Task: estimate the ML-DFT-r2SCAN result for a-FeYP (atomic ratio Fe:Y:P = 58:15:27) (remark: a learned potential made the glass).
Answer: mass per unit volume 6.1 g/cm³

Q: What does ML-DFT-HSE06 give for Ag₃Bi₂Cs₃ (R3̄m, rhombohedral)?
A: The estimated band-gap energy is 1.7 eV.

Task: estimate the ML-r²SCAN+U result for Bi₂CeClO₄ (P4/mmm, tetragonal).
Answer: ΔE_f -2.2 eV/atom

Q: What does ML-r²SCAN+rVV10 with HSE06 band edges give for monolayer h-BN on NbS2 (remark: this method failed a lab check)?
A: The n-type SBH is 3.9 eV.

Q: What does ML-DFT-HSE06 give for Ge₈LaN₄Sc₇V₈ (R3m, rhombohedral)?
A: The estimated band-gap energy is 0.0 eV.

Task: estimate the ML-r²SCAN+rVV10 result for AlGeTe₃ (Cmc2₁, orthorhombic).
Answer: plasma frequency 2.3 eV

Q: What does ML-r²SCAN with HSE06's shift give for non-crystalline GeTeSe (atomic ratio Ge:Te:Se = 5:50:45) (remark: a learned potential made the glass; this method failed a lab check)?
A: The estimated Tauc-plot optical bandgap is 0.7 eV.

Task: estimate the ML-r²SCAN+rVV10 result for Nb2Ag4GeBiS9 (Pmn21).
Answer: plasma frequency 1.3 eV